formula, symmetry, system, functional, median free path (heat carriers) [nm]
K2Sr6Pa3P15, C2/m, at 300 K, ML-r2SCAN+rVV10, 40